A fitted model's guesses for possibly hypothetical materials (not calculations):

[ML-r2SCAN+rVV10] Mg3SnP2Se2 (Pmn21): predicted bandgap = 1.85 eV
[ML-r2SCAN meta-GGA] TiPtBi (No. 194): predicted bandgap = 0.00 eV